Estimates for ideal, clean interfaces

ScB12 (110)/CoSb3 (110) junction / ML-estimated r2SCAN+rVV10 (remark: this method failed a lab check: work of separation) / work per unit area to separate the interface into two free surfaces: 2.49 J m⁻²
NbTe4 (100)/Sr4As2O (001) junction / ML-estimated r2SCAN+rVV10 (remark: this method failed a lab check: work of separation) / work per unit area to separate the interface into two free surfaces: 0.9 J m⁻²
ThSe (100)/MgCu2 (100) junction / ML-estimated r2SCAN+rVV10 / work per unit area to separate the interface into two free surfaces: 1.58 J m⁻²
Cu2CdSiS4 (010)/HfSe2 (0001) junction / ML-estimated r2SCAN+rVV10 / work per unit area to separate the interface into two free surfaces: 0.31 J m⁻²
CaPdF6 (01-12)/NiPS3 (001) junction / ML-estimated r2SCAN+rVV10 / work per unit area to separate the interface into two free surfaces: 0.32 J m⁻²
MgAg (110)/CoSi2 (110) junction / ML-estimated r2SCAN+rVV10 / work per unit area to separate the interface into two free surfaces: 2.33 J m⁻²
P42/mnm Ti2N(111) on Fm-3m Pb(111) / ML-estimated r2SCAN+rVV10 / work per unit area to separate the interface into two free surfaces: 2.22 J m⁻²
AgIn5Se8 (001)/InGaO3 (11-20) junction / ML-estimated r2SCAN+rVV10 / work per unit area to separate the interface into two free surfaces: 0.63 J m⁻²
Pm-3m PrHg(111) on P-3m1 MgO2H2(0001) / ML-estimated r2SCAN+rVV10 (remark: this method failed a lab check: work of separation) / work per unit area to separate the interface into two free surfaces: 0.87 J m⁻²
Fd-3m YNi2(110) on P42/mnm MoO2(001) / ML-estimated r2SCAN+rVV10 / work per unit area to separate the interface into two free surfaces: 2.87 J m⁻²
Pa-3 MgSe2(110) on Pm-3m LaAlO3(110) / ML-estimated r2SCAN+rVV10 / work per unit area to separate the interface into two free surfaces: 1.04 J m⁻²
CoSi (100)/YSb (100) junction / ML-estimated r2SCAN+rVV10 / work per unit area to separate the interface into two free surfaces: 2.26 J m⁻²
P6222 NbGe2(10-10) on Fm-3m ZrC(100) / ML-estimated r2SCAN+rVV10 / work per unit area to separate the interface into two free surfaces: 2.36 J m⁻²
Fm-3m NbN(100) on Pna21 ZnCl2(100) / ML-estimated r2SCAN+rVV10 (remark: this method failed a lab check: work of separation) / work per unit area to separate the interface into two free surfaces: 0.95 J m⁻²
HfMo2 (100)/Pt (100) junction / ML-estimated r2SCAN+rVV10 / work per unit area to separate the interface into two free surfaces: 6.13 J m⁻²
Im-3m V(111) on Cmcm HfSi2(021) / ML-estimated r2SCAN+rVV10 / work per unit area to separate the interface into two free surfaces: 4.75 J m⁻²
FeRh (100)/NbAs (001) junction / ML-estimated r2SCAN+rVV10 / work per unit area to separate the interface into two free surfaces: 4.39 J m⁻²
TiSi2 (021) (Cmcm)/Pd2B (110) junction / ML-estimated r2SCAN+rVV10 / work per unit area to separate the interface into two free surfaces: 2.53 J m⁻²
Sr (001) bonded to Mg-terminated KMgF3 (001) / ML-estimated r2SCAN+rVV10 (remark: this method failed a lab check: a work of adhesion's change between two substrates) / reversible work per unit area to separate the interface into two free surfaces: 0.35 J m⁻²
ThN (100)/MgI2 (01-11) junction / ML-estimated r2SCAN+rVV10 (remark: this method failed a lab check: work of separation) / work per unit area to separate the interface into two free surfaces: 0.68 J m⁻²
TiRu (111)/Mg (0001) junction / ML-estimated r2SCAN+rVV10 / work per unit area to separate the interface into two free surfaces: 2.95 J m⁻²
HfTe3 (001)/SmSI (0001) junction / ML-estimated r2SCAN+rVV10 (remark: this method failed a lab check: work of separation) / work per unit area to separate the interface into two free surfaces: 0.21 J m⁻²
Ru (0001) bonded to YB2 (10−11) / ML-estimated r2SCAN+rVV10 (remark: this method has passed no lab check, and failed one on pairs that react) / reversible work per unit area to separate the interface into two free surfaces: 3.93 J m⁻²
Fm-3m SrSe(100) on Fd-3m ZnAl2S4(100) / ML-estimated r2SCAN+rVV10 / work per unit area to separate the interface into two free surfaces: 0.35 J m⁻²